Machine-learning estimates, not calculations

ML-HSE run on diamond cubic Si in No. 227, complex of a substitutional Ca dopant and an interstitial H atom finished: pair binding energy ((Ca_Si-H_i)[0] from Ca_Si[−] + H_i[+], positive = bound) = 1.55 eV